At the ML-r²SCAN+rVV10 level, Ca2Y9TeSe11 (No. 12) shows an unscreened intraband plasma energy of 3.9 eV.
According to ML-DFT-r2SCAN, Sc2AuCBi (No. 123) has an unscreened intraband plasma energy of 4.4 eV.
At the ML-DFT-r2SCAN level, Mg5SnZn4 (No. 123) shows an unscreened intraband plasma energy of 8.4 eV.
According to ML-DFT-r2SCAN, TaNi6Zn5 (Cmmm) has an unscreened intraband plasma energy of 3.8 eV.
According to ML-DFT-r2SCAN, LaMgAl4 (No. 191) has an unscreened intraband plasma energy of 4.6 eV.
At the ML-DFT-r2SCAN level, CaZnAgPPd3 (No. 62) shows an unscreened intraband plasma energy of 3.7 eV.
According to ML-DFT-r2SCAN, RuRh4Ga (No. 140) has an unscreened intraband plasma energy of 4.3 eV.
At the ML-DFT-r2SCAN level, V2Ni6Ir (No. 12) shows an unscreened intraband plasma energy of 3.1 eV.